Machine-learning estimates, not calculations

formula; method; work of separation [J/m2]
I4/mmm Y₂BiO₂(101) deposited on Pm3̄m LuPd(110); surrogate r2SCAN+rVV10; 1.9
Pnma Ir₂Si(100) deposited on Pmmn CuTe(001); surrogate r2SCAN+rVV10; 1.69